Compound	Symmetry	Functional	Result
KGaP2S7	C2	ML-DFT (r2SCAN)	electronic permittivity by r2SCAN 4.61
CdZn2S3	Cc	ML-DFT (r2SCAN)	electronic permittivity 5.48
K3Hf3Ag7Sb4S19	P2_1/m	ML-r²SCAN and PBEsol+U	electronic permittivity 8.7
Ag2Mo3Te3O16	C2	ML-hybrid DFT (HSE06)	electronic permittivity 4.48
KRb2Nd6Nb3O18	P1	ML-hybrid DFT (HSE06)	electronic permittivity 3.70
BaInAlTe4	P4/nbm	ML-DFT (r2SCAN)	electronic permittivity by r2SCAN 6.77
Ti2B2O7	P2_1/m	ML-hybrid DFT (HSE06)	electronic permittivity 4.60
Cd2Cr3F8	P-1	ML-r²SCAN+U+rVV10 and HSE06	electronic permittivity 2.92
Ca4La2IrN8	P-1	ML-hybrid DFT (HSE06)	electronic permittivity 8.8
Gd2Ta2O7Cl2	C2/m	ML-hybrid DFT (HSE06)	electronic permittivity 4.27
SrMn(CoO3)2	P-31c	ML-HSE06, on the structure from r²SCAN+U	electronic permittivity 4.94
Cs3RbK2As2	P3m1	ML-r²SCAN and r²SCAN+rVV10	electronic permittivity 6.46